Estimated by a model fitted to DFT

rutile germanium dioxide, Sr replacing Ge complexed with S replacing O; surrogate hybrid DFT (HSE06); pair binding energy (energy released on pairing) for S_O•••• + Sr_Ge× -> (S_O-Sr_Ge)•••• 4.41 eV
β-gallium oxide [C2/m], interstitial Li atom complexed with an interstitial Cl atom; ML-predicted hybrid DFT (HSE06); pair binding energy (energy released on pairing) for Cl_i× + Li_i• -> (Cl_i-Li_i)• 0.28 eV
bixbyite indium oxide, Sn replacing In complexed with Re replacing In; ML-predicted hybrid DFT (HSE06); pair binding energy (energy released on pairing) for Re_In• + Sn_In• -> (Re_In-Sn_In)•• -0.38 eV
baddeleyite (zirconia), Si replacing Zr complexed with In replacing Zr; ML-hybrid DFT (HSE06); pair binding energy (energy released on pairing) for neutral defects 0.76 eV
alpha-germanium, substitutional O dopant complexed with a substitutional B dopant; ML-estimated hybrid DFT (HSE06); pair binding energy (energy released on pairing) for neutral defects 0.73 eV
α-Al2O3 [R-3c], Li on Al's site next to interstitial O; ML-predicted hybrid DFT (HSE06); pair binding energy (energy released on pairing) for Li_Al× + O_i• -> (Li_Al-O_i)• 1.85 eV
monoclinic ordered Hf0.5Zr0.5O2 [Pc], Sc replacing Hf complexed with Ga replacing Hf, chemically ordered alloy; ML-estimated hybrid DFT (HSE06); pair binding energy (energy released on pairing) for Ga_Hf× + Sc_Hf× -> (Ga_Hf-Sc_Hf)× 0.82 eV
α-quartz SiO2 [P3221], As on Si's site next to Ba on Si's site; ML-predicted hybrid DFT (HSE06); pair binding energy (energy released on pairing) for As_Si• + Ba_Si× -> (As_Si-Ba_Si)• 1.18 eV
wurtzite gallium nitride [P63mc], Sr replacing Ga complexed with Mn replacing Ga; ML-predicted hybrid DFT (HSE06); pair binding energy (energy released on pairing) for E_F at midgap 0.43 eV
cubic gallium arsenide, interstitial Li atom complexed with an interstitial C atom; ML-estimated hybrid DFT (HSE06); pair binding energy (energy released on pairing) for C_i× + Li_i• -> (C_i-Li_i)• 0.49 eV
wurtzite AlN [P63mc], Lu on Al's site next to Se on N's site; surrogate hybrid DFT (HSE06); pair binding energy (energy released on pairing) for Lu_Al× + Se_N× + e⁻ -> (Lu_Al-Se_N)′ 0.39 eV
diamond cubic Si [Fd-3m], C on Si's site next to H on Si's site; estimated hybrid DFT (HSE06); pair binding energy (energy released on pairing) for neutral defects -0.27 eV
4H-silicon carbide, P replacing C complexed with Mg replacing C; ML-estimated hybrid DFT (HSE06); pair binding energy (energy released on pairing) for Mg_C′ + P_C• -> (Mg_C-P_C)× 0.51 eV
wurtzite beryllium oxide, Y replacing Be complexed with N replacing O; surrogate hybrid DFT (HSE06); pair binding energy (energy released on pairing) for E_F at midgap 1.18 eV
MgO [Fm-3m], Sc on Mg's site next to interstitial Cu; ML-hybrid DFT (HSE06); pair binding energy (energy released on pairing) for E_F at the CBM 0.85 eV
tungstenite (tungsten disulfide) [P63/mmc], W monovacancy complexed with Se replacing S; estimated hybrid DFT (HSE06); pair binding energy (energy released on pairing) for neutral defects 0.19 eV